ML-r2SCAN+rVV10 predicts that monolayer antimonene on CoSi2(110) has a unrelaxed work of separation of 1.36 J/m².

ML-r2SCAN+rVV10 predicts that PdBi$_2$/1L HfS$_2$ has a unrelaxed work of separation of 0.41 J/m².

ML-r2SCAN+rVV10 predicts that monolayer ZrS3 on VTe2 has a unrelaxed work of separation of 0.30 J/m².

ML-r2SCAN+rVV10 predicts that NbS$_2$/1L PbI$_2$ has a unrelaxed work of separation of 0.20 J/m².

ML-r2SCAN+rVV10 predicts that PtTe/1L ZrS$_2$ has a unrelaxed work of separation of 0.29 J/m².

ML-r2SCAN+rVV10 predicts that Au (111)/1L arsenene has a unrelaxed work of separation of 0.85 J/m².

ML-r2SCAN+rVV10 gives Ga (010)/1L PdS$_2$ a unrelaxed work of separation of 1.29 J/m².

ML-r2SCAN+rVV10 predicts that graphite/1L BiOI has a unrelaxed work of separation of 0.26 J/m².

ML-r2SCAN+rVV10 gives monolayer PtS2 on HfN(100) a unrelaxed work of separation of 2.63 J/m².

ML-r2SCAN+rVV10 predicts that Ni (111)/1L MoS$_2$ has a unrelaxed work of separation of 1.46 J/m².

ML-r2SCAN+rVV10 gives monolayer SnS2 on ZrSiS a unrelaxed work of separation of 0.24 J/m².

ML-r2SCAN+rVV10 predicts that IrTe$_2$/1L WS$_2$ has a unrelaxed work of separation of 0.30 J/m².